Estimates, from a fitted model

# ML-estimated forbidden gap [eV]; ML-estimated volume modulus [GPa]; ML-estimated heat of formation [eV/atom]; ML-estimated Debye θ [K]
RbTlO2, 2.38 80 -1.17 256
K6Ta2.1Ti1.9S25, 1.78 21 -0.95 225
BOI, 4.80 13 -1.44 175
BeMoO4, 4.12 45 -2.32 396
CdHoNaS3, 3.13 47 -1.60 247
H3C12Cl11O10, 3.47 7.8 -0.38 193
AlSb0.94Si0.06, 1.52 57 -0.24 293
Ca0.64Sr0.36F2, 10.96 75 -4.23 440
BiGaS9Y4, 1.99 68 -1.75 292
SnNi2O4, 2.93 190 -1.56 494
BiK2CsS3, 2.24 16 -1.10 157
CsV4Ag11O16, 2.09 64 -1.27 203
Cd3Se2I2, 2.40 24 -0.69 138
LuCdBrO2, 3.80 76 -2.50 241
FeK4AsO6, 2.83 44 -1.86 307
Sr2Ni0.77Zn0.23WO6, 3.24 150 -2.63 401